Machine-learning estimates, not calculations

ZnTe [F-43m], Fe_Zn–V_Te pair
functional: ML-hybrid DFT (HSE06)
association energy for E_F at midgap (isolated defects minus complex): 0.43 eV

θ-Al2O3 [C2/m], I on O's site next to Si on Al's site
functional: ML-estimated hybrid DFT (HSE06)
remark: shallow levels aren't counted
trap level E_t − E_v (+2/0): 5.01 eV

rhombohedral LaAlO3, vanadium diffusing interstitially, charge state +5
functional: ML-DFT (r2SCAN)
migration barrier: 2.67 eV

diamond-cubic Si, Ru diffusing interstitially, charge state +1
functional: estimated hybrid DFT (HSE06)
migration barrier: 1.01 eV

anatase TiO2, Cl_i–H_i pair
functional: estimated hybrid DFT (HSE06)
association energy for Cl_i[−1] + H_i[+1] → (Cl_i-H_i)[0] (isolated defects minus complex): 0.37 eV

alpha-quartz SiO2 [P3221], Mg on Si's site next to Re on Si's site
functional: surrogate hybrid DFT (HSE06)
association energy for Mg_Si[−2] + Re_Si[+1] → (Mg_Si-Re_Si)[−1] (isolated defects minus complex): 2.39 eV

monoclinic HfO2 [P21/c], F on O's site next to Nb on Hf's site
functional: ML-estimated hybrid DFT (HSE06)
remark: shallow levels aren't counted
trap depth E_c − E_t (+1/0): 1.57 eV

4H-SiC [P63mc], Sc on Si's site next to interstitial N
functional: surrogate hybrid DFT (HSE06)
association energy for Sc_Si[−1] + N_i[0] → (Sc_Si-N_i)[−1] (isolated defects minus complex): 0.58 eV

ZrSiO4 [I4_1/amd], K_Si–V_Zr pair
functional: estimated hybrid DFT (HSE06)
association energy for K_Si[−1] + V_Zr[−2] → (K_Si-V_Zr)[−3] (isolated defects minus complex): 2.89 eV

2H-AlN, Sc_Al–Y_Al pair
functional: surrogate hybrid DFT (HSE06)
remark: shallow levels aren't counted
trap depth E_c − E_t (+1/0): 5.43 eV

zinc-blende GaAs [F-43m], Nb_Ga–O_i pair
functional: surrogate hybrid DFT (HSE06)
association energy for E_F at the VBM (isolated defects minus complex): 0.29 eV

wurtzite GaN [P6_3mc], Zr_Ga–N_i pair
functional: ML-hybrid DFT (HSE06)
remark: shallow levels aren't counted
trap level E_t − E_v (+1/0): 1.7 eV

C [Fd-3m], interstitial Fe next to interstitial H
functional: surrogate hybrid DFT (HSE06)
remark: shallow levels aren't counted
trap level E_t − E_v (+2/+1): 0.04 eV

wurtzite ZnO, N diffusing interstitially, charge state +3
functional: estimated hybrid DFT (HSE06)
migration barrier: 1.64 eV

hexagonal La2O3 [P-3m1], As_O–Be_La pair
functional: estimated hybrid DFT (HSE06)
association energy for As_O[0] + Be_La[−1] → (As_O-Be_La)[−1] (isolated defects minus complex): 1.41 eV

orthorhombic Si2N2O, Cr diffusing interstitially, charge state 0
functional: ML-DFT (r2SCAN)
migration barrier: 0.49 eV